The ML-estimated incompressibility of Re2Ge at room temperature is 255 GPa.